Estimates, from a fitted model

# ML-estimated band gap [eV]; ML-estimated bulk modulus B [GPa]; ML-estimated melting point [K]; ML-estimated formation energy [eV/atom]; ML-estimated volume per atom [Å³]
MnNiI4 = 2.55 17.3 826 -0.51 31.9
Ag2Ga0.03In1.97GeSe6 = 1.56 35.6 1031 -0.44 25.9
Ag0.95Cu0.05GaSeS = 2.19 58 1137 -0.57 22.7
NdCsSe2 = 2.95 36.4 1668 -2.0 34.0
Mg2.1Ca0.9SbN = 1.18 71 1652 -0.9 18.71
Sb1.4Ga0.6Se0.3 = 0.65 38.4 854 -0.25 28.7
LiSn3P3 = 1.25 42.9 888 -0.31 23.4
K3Nb9(TeO8)4 = 3.39 73 1382 -2.4 14.85
BaBe2BCl3O3 = 7.14 46.1 1237 -2.8 16.56
Ba2Al2O5 = 5.45 102 1987 -3.3 15.42
Ho2MgMnO6 = 2.48 174 2093 -3.2 10.94
LiPr0.02Ho0.98S2 = 3.43 53 1819 -2.1 20.5
KErGeS4 = 3.11 28.9 1275 -1.5 25.0
HgSb2O6 = 2.70 135 1364 -1.4 12.80
Sr2CBr2O3 = 5.57 38.5 1184 -2.5 19.65
Li2CoSn0.9Si0.1S4 = 2.01 43.0 1169 -0.9 20.9
K3Nb2TeSe11 = 1.51 19.8 885 -0.79 28.4
Ca0.1Sr2.9TiFeO6.76 = 2.18 137 1946 -3.0 13.01
CsK2FeAsS5 = 1.65 20.0 914 -1.0 28.6
CdTcI2Cl4 = 1.80 17.4 625 -0.8 29.5
K3SbTe4 = 1.19 13.2 822 -0.77 38.2
AgAl0.11Ga0.89O2 = 2.62 162 1557 -1.5 12.23
CsCaP = 1.92 25.0 1323 -1.0 34.0
K3La0.98Ce0.02P2O8 = 7.58 59 1538 -2.9 14.82
Sr2Ta2Se4O15 = 4.26 46.4 1306 -2.1 14.77
Cu4Ti0.95Hf0.05Se4 = 1.18 60 1216 -0.57 19.71
Li0.1Al0.9Zn1.44Ge0.56N3 (P6_3mc, No. 186) = 3.41 176 1876 -0.74 11.16
CoBa5OF6H5 = 2.82 43.6 1114 -2.5 16.89
Pr2FePO6 = 1.78 138 1768 -3.0 12.34
FeOPSr = 0.38 82 1622 -1.8 16.92
Yb2Ga2HgP2S12 = 2.39 40.5 1223 -1.0 22.3
Cu0.7Tl0.3EuSiS4 = 1.75 49.7 1216 -1.3 21.8